Estimates for ideal, clean interfaces

Formula  Method  Remark  Work of separation [J/m²]
P63/mmc Tm(10-10) on Fm-3m RbF(100)  ML-r2SCAN+rVV10  this method failed a lab check: work of separation  0.64
cubic TiIr<sub>3</sub>(111)/cubic YH<sub>2</sub>(111)  ML-r2SCAN+rVV10  -  2.98
P42/mmc PtS(101) on I41/a ZrGeO4(001)  ML-r2SCAN+rVV10  -  0.56
tetragonal CuGaS<sub>2</sub>(101)/trigonal SrGeTeO<sub>6</sub>(0001)  ML-r2SCAN+rVV10  -  0.47
tetragonal FeNi(001)/trigonal PbSb<sub>2</sub>O<sub>6</sub>(10-12)  ML-r2SCAN+rVV10  this method failed a lab check: work of separation  2.97
AgMg(110)/Ni<sub>2</sub>Si(210) interface  ML-r2SCAN+rVV10  this method has passed no lab check, and failed one on pairs that react  2.61
rhombohedral InF<sub>3</sub>(0001)/orthorhombic BaI<sub>2</sub>(001)  ML-r2SCAN+rVV10  -  0.67
hexagonal Si<sub>3</sub>N<sub>4</sub>(0001)/cubic C(111)  ML-r2SCAN+rVV10  -  5.14
cubic ZrRu(100)/cubic ScNi<sub>2</sub>(100)  ML-r2SCAN+rVV10  -  4.03
hexagonal Hf(0001)/cubic VIr<sub>3</sub>(110)  ML-r2SCAN+rVV10  -  5.8
trigonal Ta<sub>2</sub>C(0001)/rhombohedral TeO<sub>3</sub>(01-12)  ML-r2SCAN+rVV10  this method failed a lab check: work of separation  8.42
orthorhombic La<sub>3</sub>TaO<sub>7</sub>(001)/tetragonal CuAlSe<sub>2</sub>(110)  ML-r2SCAN+rVV10  -  1.32
tetragonal MoSi<sub>2</sub>(001)/monoclinic Nb<sub>2</sub>Se(001)  ML-r2SCAN+rVV10  -  1.76
orthorhombic Pd<sub>3</sub>S(111)/cubic TbHg(110)  ML-r2SCAN+rVV10  -  3.12
orthorhombic FeB(210)/orthorhombic BaNb<sub>2</sub>O<sub>6</sub>(001)  ML-r2SCAN+rVV10  this method failed a lab check: work of separation  1.37
tetragonal BaHCl(001)/hexagonal BeO(10-10)  ML-r2SCAN+rVV10  -  0.81
cubic LaMg(110)/orthorhombic ZrGe<sub>2</sub>(010)  ML-r2SCAN+rVV10  -  2.76
tetragonal Ti<sub>5</sub>Se<sub>4</sub>(110)/cubic Al(111)  ML-r2SCAN+rVV10  -  1.06
tetragonal CoSn<sub>2</sub>(110)/hexagonal Ti(10-10)  ML-r2SCAN+rVV10  -  3.76
Fm-3m KBr(100) on I-42d CuGaSe2(110)  ML-r2SCAN+rVV10  -  0.21
Pm-3m KZnF3(110) on Pnma ThS2(011)  ML-r2SCAN+rVV10  -  1.47
tetragonal TaP(001)/orthorhombic ScGe<sub>2</sub>(021)  ML-r2SCAN+rVV10  -  3.97
tetragonal Sn(110)/cubic CaSe(100)  ML-r2SCAN+rVV10  this method failed a lab check: work of separation  0.45
hexagonal BaAgP(10-12)/tetragonal InPS<sub>4</sub>(100)  ML-r2SCAN+rVV10  -  0.9
Ir(111)/NaF(110) interface  ML-r2SCAN+rVV10  this method failed a lab check: a work of adhesion's change between two substrates  0.6
trigonal Ti<sub>2</sub>O(10-10)/tetragonal TaP(101)  ML-r2SCAN+rVV10  -  4.38
Zn(0001) on WO3(010) (monoclinic tungsten trioxide structure)  ML-r2SCAN+rVV10  this method failed a lab check: a work of adhesion's change between two substrates  0.58
cubic V(100)/cubic NaF(100)  ML-r2SCAN+rVV10  this method failed a lab check: work of separation  0.36
cubic Ag<sub>2</sub>MoO<sub>4</sub>(110)/cubic LaAlO<sub>3</sub>(110)  ML-r2SCAN+rVV10  -  1.59
orthorhombic Ti<sub>9</sub>Se<sub>2</sub>(010)/rhombohedral Ga<sub>3</sub>PO<sub>7</sub>(11-20)  ML-r2SCAN+rVV10  this method failed a lab check: work of separation  2.72
Pnma ZrPtGe(100) on Fm-3m NaCl(110)  ML-r2SCAN+rVV10  this method failed a lab check: work of separation  0.97
Os(0001)/WO<sub>2</sub>(100) interface  ML-r2SCAN+rVV10  this method has passed no lab check, and failed one on pairs that react  2.28